Estimated by a model fitted to DFT

surrogate r2SCAN+rVV10 run on orthorhombic silver selenate (011) grown on cubic cobalt(II,III) oxide (110) finished: work of separation = 1.39 J/m²